Estimates, from a fitted model

For each compound: ML-estimated thermal conductivity k [W/(m K)]; ML-estimated formation enthalpy per atom [eV/atom]; ML-estimated Debye temperature [K]; ML-estimated Young's modulus [GPa]
MgSe3: 1.6 -0.70 230 49.6
SrSn2 (space group Cmcm): 2.9 -0.53 210 52
AgBr0.9Sn0.1: 0.21 -0.47 130 23.8
barium thioaluminate (BaAl2S4): 2.0 -1.81 290 53
YAlSiO5: 5.0 -3.58 670 224
AgErS2: 1.1 -1.52 220 65
CaMg2P2: 6.7 -1.12 470 105
BeSiP2: 65 -0.50 660 175
TmCaBi: 6.2 -0.83 210 74
Sn2Ge5C3: 17 0.33 400 161
CsAg2H3: 1.4 -0.03 160 24.8
YHoO3: 3.8 -3.92 450 193
Cu3SiS7: 1.7 -0.41 340 71
Zn3Bi4Te6Se3: 0.71 -0.35 170 46.9
Li8Zn2SiS8: 2.1 -1.34 400 63
Mn0.75Co0.25As3: 2.3 -0.19 350 142
Mg6GeSe5: 1.8 -1.29 350 93
Cs3Rb2Ta2F15: 0.8 -3.36 170 22.6
Sc0.13Al0.87N (space group P6_3mc): 9 -1.68 850 268
magnesium germanium arsenide (MgGeAs2): 8 -0.34 300 71
Ag3SiP7: 1.6 -0.13 330 95
RhAsS4: 7.4 -0.36 280 62
LiH2BrO3: 1.0 -0.81 280 31.8
TlAg9S5: 0.22 -0.14 150 34.0
TaMn9Si6Se20: 2.0 -0.71 200 50.0
YbNi2Bi2: 13 -0.41 170 74
K3Li6Cd12P11: 2.9 -0.50 310 78
CsLu0.9V0.1F4 (space group I4_1/a): 1.3 -3.80 230 47.1
Cl3OI: 0.70 -0.39 140 15.7
Sr2CaSb2 (space group P-3m1): 1.8 -1.15 200 45.5
ErFe10W2: 9 -0.01 380 228
AgCN0.8As0.2: 1.4 0.54 180 33.3